Machine-learning estimates, not calculations

We ran surrogate HSE06 on the Al_B-Fe_i complex in zinc-blende BAs and found that its binding energy at E_F = the conduction band's bottom is 0.17 eV.

When vanadium at an interstitial site next to a Hf dopant on a Zn site in cubic zinc sulfide is calculated with ML-DFT-HSE06, the pair binding energy (positive means attraction) for (Hf_{Zn}-vanadium_{i})^× formed from Hf_{Zn}^× + vanadium_{i}^× is 0.96 eV.

When the Ca_Hf-Re_Zr pair in Hf0.5Zr0.5O2 in hafnia's polar orthorhombic form, with Hf and Zr in alternate (001) planes is calculated with ML-predicted HSE06, the binding energy (positive if they attract) (Ca_Hf(-2) + Re_Zr(+2) → Ca_Hf–Re_Zr(0)) is 0.86 eV.

When a nearest-neighbor pair of Na replacing a Zr atom and substitutional Ca on the Zr sublattice in monoclinic ZrO2 is calculated with ML-estimated HSE06, the equilibrium binding energy at the conduction band's bottom is -0.97 eV.